{"compound": "AcPd₃ intermetallic", "space_group": "R3̄m, #166", "method": "ML-r2SCAN meta-GGA", "bulk modulus [GPa]": 114}
{"compound": "Sr0.5Ca0.5HfO3/KTa0.75Nb0.25O3 on SrZr0.25Sn0.75O3(001)", "method": "an ML model of a dielectric-dependent hybrid+SOC", "remark": "this method failed a lab check", "hole barrier from the first layer into the second [eV]": -0.45}
{"compound": "Y₃CoCu₂ intermetallic", "space_group": "P4/mmm, #123", "method": "ML-r2SCAN meta-GGA", "formation energy [eV per atom]": -0.17}
{"compound": "AgCa3GaAs2S2", "space_group": "P2/m", "system": "neutral S vacancy, S-rich", "method": "ML-r2SCAN meta-GGA", "formation energy [eV]": 4.81}
{"compound": "non-crystalline GeO₂-Y₂O₃ (molar ratio 87:13)", "method": "an ML model of a learned potential", "density [g/cm³]": 3.88}
{"compound": "Mn₃AsP₂Rh₃O₃", "space_group": "P4/nmm, #129", "method": "ML-r²SCAN+rVV10", "estimated band gap [eV]": 0.00}
{"compound": "Rb2CuLa4O14·2H2O", "space_group": "P-1", "method": "ML-r2SCAN meta-GGA", "bulk modulus [GPa]": 46.4}
{"compound": "ScBi₃Se₆ (scandium bismuth selenide)", "space_group": "P2₁/m, #11", "system": "Bi_Sc + Sc_Bi antisite pair, charge: 0", "method": "ML-r²SCAN+rVV10", "energy to exchange two nearby atoms [eV]": 0.20}
{"compound": "CsMnTl₁₂O₂F₂₅", "space_group": "Cmc2₁, #36", "method": "ML-r²SCAN+U", "remark": "without LO-TO splitting", "highest zone-center phonon frequency [cm⁻¹]": 693}
{"compound": "indium metal", "space_group": "Fd3̄m, #227", "system": "dilute limit of Ag doping", "method": "ML-r2SCAN meta-GGA", "heat of solution from its element [eV]": 0.36}
{"compound": "Sr₂AlGeP", "space_group": "P2₁/m, #11", "system": "substitutional antimony impurity at the germanium site", "method": "ML-r²SCAN+rVV10 with HSE06 band edges", "remark": "further charges may be stable", "transition level above valence band (0/-1) [eV]": 0.83}
{"compound": "Sr₅Ge₂Te₂", "space_group": "Cmce, #64", "system": "substitutional calcium impurity at the strontium site, in the growth that favours it most", "method": "ML-r²SCAN with HSE06 band edges", "remark": "further charges may be stable", "formation energy with Fermi level in mid gap [eV]": 0.11}
{"compound": "BaPb₂O₂Te", "space_group": "P2₁/m, #11", "method": "ML-r²SCAN+rVV10", "formation energy [eV per atom]": -1.62}
{"compound": "Pb₂₆BeS₂₇ (lead beryllium sulfide)", "space_group": "R3m, #160", "method": "ML-r²SCAN+rVV10", "static dielectric constant": 97}
{"compound": "Nb₂Se₃ contact to AlGaN₂(101̄0)", "method": "ML-r²SCAN with HSE06 band edges", "remark": "this method failed a lab check", "electron barrier [eV]": 2.02}
{"compound": "Ti6GaSn", "space_group": "Amm2", "method": "ML-r2SCAN meta-GGA", "bulk modulus [GPa]": 116}